These calculated values have been blurred a little, so none is exact

A single O vacancy and the Y_Hf substitutional defect on neighbouring sites in hafnon, HfSiO4 was studied in approximate HSE06, where its +1/-1 transition level relative to the CBM (downward) equals 3.82 eV.
A complex of a Cl_O substitution and a Hf_Al substitution in alpha-Al2O3 was studied in approximate HSE06 (remark: Cl_O–Hf_Al(0) has rearranged away from the named sites; the host may rearrange around Cl_O–Hf_Al(0)), where its depth of the +1/0 level below the CBM equals 2.08 eV.